Predictions of a model fitted to DFT for possibly hypothetical materials

Task: estimate the ML-r2SCAN with HSE06 band edges result for chlorine replacing oxygen in SnTi3O8 (P-1) (optimal growth conditions for forming the defect) (remark: further charges may be stable).
Answer: defect formation energy E^f for a mid-gap Fermi level 1.14 eV

Q: What does ML-r2SCAN meta-GGA give for amorphous Cu–Nb–B (70 at.% Cu, 13 at.% Nb and 17 at.% B) (remark: a learned potential made the glass)?
A: The density is 8.32 g/cm^3.

Q: What does ML-r2SCAN meta-GGA give for the amorphous hafnium oxide–crystalline MoTc interface (remark: a learned potential made the glass; this method failed a lab check)?
A: The WF_eff is 4.13 eV.

Task: estimate the ML model of a dielectric-dependent hybrid+SOC result for the interface of strontium stannate with calcium stannate (substrate: SrTiO3(001)) (remark: this method failed a lab check).
Answer: conduction-band edge of CaSnO3 above that of SrSnO3 0.39 eV

Q: What does ML-r2SCAN meta-GGA give for IrPdGa4 (I41/amd)?
A: The heat of formation is -0.46 eV atom⁻¹.

Task: estimate the ML-r2SCAN meta-GGA result for amorphous Ga53B22Ti25 (remark: a learned potential made the glass).
Answer: formation energy E_f -0.20 eV atom⁻¹

Task: estimate the ML-r2SCAN+rVV10 result for the niobium(110)/1L lead iodide junction.
Answer: Wad (unrelaxed) 2.29 J m⁻²

Q: What does ML-r2SCAN meta-GGA give for Cu8Ag2Te2Se7 (100) (I4/m)?
A: The surface energy is 0.33 J m⁻².

Q: What does ML-r2SCAN with HSE06's shift give for amorphous HfSiAlOx (Hf:Si:Al = 57:25:18) (remark: a learned potential made the glass; this method failed a lab check)?
A: The predicted Tauc-plot optical bandgap is 5.80 eV.

Task: estimate the ML-r2SCAN+rVV10 result for Ti3O(0001) covered by dinickel silicide (101) (remark: this method failed a lab check).
Answer: ideal work of separation 4.75 J m⁻²

Task: estimate the ML-r2SCAN+rVV10 with HSE06 band edges result for the gallium(II) sulfide (0001)/potassium fluoride (100) interface.
Answer: valence-band edge of GaS above that of KF 1.93 eV

Q: What does ML-r2SCAN with HSE06 band edges give for Ti3Sb on germanium(100) (remark: this method failed a lab check)?
A: The n-type SBH is 0.49 eV.

Task: estimate the ML-r2SCAN+rVV10 with HSE06 band edges result for the hafnium triselenide (10-1)/La4Ti3O12(0001) interface.
Answer: valence-band edge of HfSe3 above that of La4Ti3O12 2.30 eV

Q: What does ML-r2SCAN meta-GGA give for MgPtAl4 (Pmn21)?
A: The bulk modulus B0 is 96 GPa.

Task: estimate the ML-r2SCAN+rVV10 with HSE06 band edges result for I41md NbAs(001) on F-43m CdS(110) (remark: this method failed a lab check).
Answer: n-type SBH 0.15 eV

Task: estimate the ML-r2SCAN meta-GGA result for Ag5SeF2 (Cm).
Answer: heat of formation -0.64 eV atom⁻¹